SrIn3O(VO4)3 in P21/m by ML-r2SCAN+U shifted to the HSE06 gap -> Δn(589 nm) 0.062
MnSbO2At in P21/m by ML-r2SCAN shifted to the HSE06 gap -> Δn(589 nm) 0.28
Co(SbF6)2 in P-1 by ML-r2SCAN+U+rVV10 shifted to the HSE06 gap -> Δn(589 nm) 0.0085
C13H18O3 in P21 by ML-r2SCAN+rVV10 shifted to the HSE06 gap -> Δn(589 nm) 0.093
C4H14CoN2O6As2 in C2/c by ML-r2SCAN+rVV10 shifted to the HSE06 gap -> Δn(589 nm) 0.036
Ca2ZnPbAu4Se2O14 in P-1 by ML-r2SCAN+U shifted to the HSE06 gap -> Δn(589 nm) 0.184
La3GaSe6 in Cmc21 by ML-r2SCAN+rVV10 shifted to the HSE06 gap -> Δn(589 nm) 0.082
K4CeY3In2S10 in R-3m by ML-r2SCAN+rVV10 shifted to the HSE06 gap -> Δn(589 nm) 0.136
PbFe3(PO4)(SeO4)(OH)6 in C2/c by ML-r2SCAN+U shifted to the HSE06 gap -> Δn(589 nm) 0.045
FrK8EuHg2Bi4Se in P4/nmm by ML-r2SCAN+rVV10 shifted to the HSE06 gap -> Δn(589 nm) 0.53
Mg2Fe(PO4)3 in C2/c by ML-r2SCAN+U shifted to the HSE06 gap -> Δn(589 nm) 0.48
CaAgNbO4 in Pnma by ML-r2SCAN shifted to the HSE06 gap -> Δn(589 nm) 0.057